According to ML-r2SCAN+rVV10, MoS<sub>2</sub>(0001) (R3m) covered by PtSe<sub>2</sub>(0001) (P-3m1) (remark: this method failed a lab check) has a work of separation of 0.33 J/m². According to ML-r2SCAN+rVV10, V<sub>6</sub>C<sub>5</sub>(0001) (P3<sub>1</sub>12) covered by Co<sub>2</sub>FeAl(111) (Fm-3m) (remark: this method failed a lab check) has a work of separation of 4.99 J/m². At the ML-r2SCAN+rVV10 level, SrO(100) (Fm-3m) covered by RuSe<sub>2</sub>(100) (Pa-3), fit 2 (remark: this method failed a lab check) shows a work of separation of 0.48 J/m². According to ML-r2SCAN+rVV10, CdO(100) (Fm-3m) covered by HfB<sub>2</sub>(10-11) (P6/mmm) (remark: this method failed a lab check) has a work of separation of 2.36 J/m².